Estimates from a network trained on simulations for materials that may not exist.

Formula, Space group, System, Theory, Coherences' conductivity κ_C as a percentage of total lattice thermal conductivity
FeAlF6, R-3, at 300 K, ML-r2SCAN+U, 5.1
Sr3CuO4, "R-3, #148", at 300 K, ML-r2SCAN+U, 6.7